Rough figures, taken from calculations and perturbed at random

formula & space group & case & method & result \\
\hline
wurtzite GaN & - & Cd$_\text{Ga}$-Mg$_\text{Ga}$ pair & approximate hybrid DFT (HSE06) & binding energy for neutral pair from neutral constituents (> 0 is attractive) 0.98 eV \\
cubic Y2O3 & Ia-3 & interstitial H next to interstitial O & approximate hybrid DFT (HSE06) & binding energy for Fermi level at the host's own trapped hole's level (> 0 is attractive) -0.57 eV \\
HfO$_{2}$ & Pca2$_{1}$ & Sr$_\text{Hf}$-Zr$_\text{Hf}$ pair & approximate hybrid DFT (HSE06) & (0/2−) transition level above the valence band 1.36 eV \\
zinc-blende BAs & - & interstitial K diffusion, q = +1 & approximate hybrid DFT (HSE06) & E$_{mig}$ for 3D diffusion 1.5 eV \\